ML estimates for materials that may not exist

According to ML-DFT-r2SCAN, neutral V_{Ca} in Ca3Ti2Ga6Sn3O22 [#2] (in the calcium-rich limit) has a formation energy E_f of 10.57 eV. At the ML-r²SCAN+rVV10 level, glassy Sn0.11P0.34Se0.27S0.28 (remark: a learned potential made the glass) shows a density ρ of 3.52 g/cc. According to ML-DFT-r2SCAN, CaSn(AsO4)2 [#152] has a heat of formation of -1.87 eV per atom. According to ML-RPBE, a (011) slab of AlGe7Os8 [#62] has a DFT (RPBE) adsorption energy for O* of 0.00 eV. At the ML model of a dielectric-dependent hybrid with spin–orbit coupling level, the junction between AgTaxSb1−xO3 (x = 0.25) and NaSbO3 on a (001) KTaO3 substrate (remark: this method failed a lab check) shows a valence band offset ΔEv (positive if lower in NaSbO3) of 1.07 eV. At the ML-DFT-r2SCAN level, a (0001) slab of BaHfP2O8 [#164] (from the bulk band edges) shows an ionization energy of 5.20 eV. At the ML-DFT-r2SCAN level, LuUZnSn3Ca10 [#99] shows a room-temperature resistivity of 82 μΩ cm. According to ML-r²SCAN+rVV10, monolayer PdS2 on graphite has a rigid work of separation of 0.31 J/m².